Estimates, from a fitted model

For each compound: ML-estimated melting point [kelvin]; ML-estimated highest phonon frequency [cm⁻¹]; ML-estimated thermal conductivity κ [W/(cm K)]
Ho2Ba(SO4)2(TeO3)2 is 1300, 1109, 0.0120
H4I3Cl is 230, 2064, 0.0132
SrSiIr3Ru2 is 2000, 371, 0.108
cesium phosphide (CsP2) is 950, 583, 0.0102
Au-Ir compound AuIr is 1800, 168, 0.51
tin boride (SnB2) is 1400, 890, 0.60
strontium zinc chloride (SrZnCl4) is 850, 295, 0.0103
LaAg2HgCu2Se5 is 1100, 220, 0.00348